Ge5Sn3Se (space group P63/mcm), (0001) surface; ML-r²SCAN+rVV10; E_vac − EF: 4.71 eV
Ba3O2Sn7 (space group #10); ML-r2SCAN meta-GGA; plasma frequency: 3.32 eV
MgSiAsP (space group #9), V_As defect; ML-r²SCAN with HSE06 band edges (remark: further charges may be stable); transition level ε(0/+1) measured from the VBM: 0.82 eV
amorphous As64Al21Y15 oxynitride with 11% N; an ML model of a learned potential; mass density ρm: 3.97 g/cc
Bi(0001) on LaInO3(010) (orthorhombic perovskite structure); ML-r²SCAN+rVV10 with HSE06 band edges; electron injection barrier: 1.57 eV
Cu2Sb2TeSe3 (space group #5), V_Se[0] defect, μ_Se at the Se-rich limit; ML-r²SCANh; energy of formation: 1.61 eV
Cu3Cr3Te8 (space group R-3m); ML-r2SCAN meta-GGA; shear modulus of elasticity: 19.2 GPa
ScMoO4 (space group #60), T/K = 300; ML-r²SCAN+U; lattice thermal conductivity κ_pure of isotopically pure material: 6.7 W/m·K
Sn3B3Sb3Se8S4 (space group #4); ML-r²SCAN and r²SCAN+rVV10; electronic dielectric constant: 9.1
Co15O16 (space group #166), (10-14) slab; ML-BEEF-vdW, on RPBE's structures; energy of adsorption Ead of hydrogen at the BEEF-vdW level: -0.63 eV
Mo2VTe6 (space group #12); ML-HSE06 hybrid DFT; estimated bandgap energy: 0.00 eV
Y3Bi5O8I4Br4 (space group Cc), (11-2) surface; ML-r²SCAN+rVV10; IP: 6.15 eV
GdInO2 (space group P-6c2), interstitial H; ML-DD-RSH-CAM (remark: further charges may be stable); acceptor ionization energy (-1/0): 1.06 eV
SiSeF2 (space group #33); ML-HSE06 hybrid DFT; estimated bandgap energy: 5.04 eV
CeYCl5 (space group P21/m); ML-r²SCAN+U+rVV10; heat of formation: -2.56 eV atom⁻¹
Cs2SeCl6 (space group Fm-3m); ML-r²SCAN+rVV10; electron effective mass m*: 0.66 m_e